Machine-learning estimates for known or invented materials (not simulated directly).

trigonal NbAl₃Ca₃Ge₂O₁₄ [#150], at 300 K by ML-r2SCAN -> lattice thermal conductivity in 100 nm grains 1.44 W/(m K)
trigonal RuBaTeO₆ [#149], at 300 K by ML-r2SCAN -> lattice thermal conductivity in 100 nm grains 3.76 W/(m K)
triclinic FeCr₄Mn₄Zr₃O₂₄ [#2], at 300 K by ML-r2SCAN+U -> lattice thermal conductivity in 100 nm grains 3.93 W/(m K)
hexagonal RuCa₃O₅ [#186], at 300 K by ML-r2SCAN -> lattice thermal conductivity in 100 nm grains 3.29 W/(m K)
rhombohedral FeTe₆O₁₃ [#148], at 300 K by ML-r2SCAN+U -> lattice thermal conductivity in 100 nm grains 1.22 W/(m K)
monoclinic BeGeAsP [#9], at 300 K by ML-r2SCAN -> lattice thermal conductivity in 100 nm grains 13.8 W/(m K)
orthorhombic Ta₂BaO₆ [#62], at 300 K by ML-r2SCAN -> lattice thermal conductivity in 100 nm grains 3.09 W/(m K)
monoclinic Co₂Na₃SbO₆ [#12], at 300 K by ML-r2SCAN+U -> lattice thermal conductivity in 100 nm grains 5.4 W/(m K)
tetragonal Pb₃ZnBe₂La₆Se₁₅ [#140], at 300 K by ML-r2SCAN+rVV10 -> lattice thermal conductivity in 100 nm grains 0.59 W/(m K)
orthorhombic Au₄MnK₂S₄ [#72], at 300 K by ML-r2SCAN -> lattice thermal conductivity in 100 nm grains 0.46 W/(m K)
La4Cu2GeMoO12 [P2/c], at 300 K by ML-r2SCAN -> lattice thermal conductivity in 100 nm grains 1.64 W/(m K)
SrZrGe2O7 [C2], at 300 K by ML-r2SCAN -> lattice thermal conductivity in 100 nm grains 2.36 W/(m K)
trigonal CrFeCu₂O₄ [#164], at 300 K by ML-r2SCAN+U -> lattice thermal conductivity in 100 nm grains 14.9 W/(m K)
BaCa4Te5 [I4/mmm], at 300 K by ML-r2SCAN+rVV10 -> lattice thermal conductivity in 100 nm grains 2.89 W/(m K)
monoclinic ordered Cd₀.₅Zn₀.₅SiSe₃ [#15], at 300 K by ML-r2SCAN -> lattice thermal conductivity in 100 nm grains 0.76 W/(m K)
BiZn2DyS6 [R3], at 300 K by ML-r2SCAN -> lattice thermal conductivity in 100 nm grains 1.07 W/(m K)